At the ML-HSE06 level, Sr2V3(PF6)F18 (R32) shows a predicted energy gap of 5.10 eV.
According to ML-DD-r2SCANH with spin-orbit coupling, AcY2Si6N11 (P4bm) has a predicted energy gap of 5.08 eV.
At the ML-r2SCAN+rVV10 level, Cu2C4N2H3SCl (P-1) shows a bulk modulus B of 24.0 GPa.
According to ML-r2SCAN, SrLaCuOsO6 (P1) has a valence-band hole effective mass of 3.14 m₀.
At the ML-r2SCAN level, the (11-26) surface plane of FeMnN2 (iron manganese nitride) (R-3m) shows a work function φ of 4.33 eV.
According to ML-r2SCAN+rVV10, a (0001)-oriented BiGeTe3 surface (R-3) has an ionization energy of 5.29 eV.
According to ML-r2SCAN, a (11-22)-oriented intermetallic NbBe surface (P-6m2) has a work function φ of 4.03 eV.
At the ML-HSE06 level, an O interstitial in Cr2O3(PO4)2 (Pnma) (remark: further charges may be stable) shows a (0/+) CTL above the VBM of 1.61 eV.
At the ML model of a dielectric-dependent hybrid with spin–orbit coupling level, the LaAlxY1−xO3 (x = 0.5)/BaHfxTi1−xO3 (x = 0.75) interface (substrate: LaAl0.25Sc0.75O3(001)) (remark: this method failed a lab check) shows a hole barrier from LaAl0.5Y0.5O3 into BaHf0.75Ti0.25O3 of 0.19 eV.
According to ML-HSE06, a substitutional O impurity at the As site in ZnGeAs2 (I-42d) (remark: further charges may be stable) has a (0/+) CTL above the VBM of 0.32 eV.
At the ML-r2SCAN+rVV10 level, lead (111) grown on vanadium (100) (remark: this method failed a lab check) shows a work per unit area to separate the interface into two free surfaces of 2.39 J/m2.
According to ML-r2SCAN, a (40-3)-oriented Ru4H3BC12O12 surface (Cm) has an ionization energy of 6.07 eV.
At the ML-HSE06 with spin–orbit coupling level, the In0.5Al0.5As0.5625P0.4375/magnesium selenide interface (substrate: InP(110)) (remark: this method failed a lab check) shows a hole barrier from In0.5Al0.5As0.5625P0.4375 into MgSe of 1.60 eV.
According to ML-r2SCAN+rVV10 and HSE06, Al(H2PO2)3 (R-3) has a static ε_r of 4.38.
At the ML-r2SCAN and r2SCAN+rVV10 level, Mg2Zn3TeS4 (I-4) shows a static ε_r of 7.9.
At the ML-r2SCAN level, intermetallic ZnInAl2 (Cmcm) shows a predicted energy gap of 0.00 eV.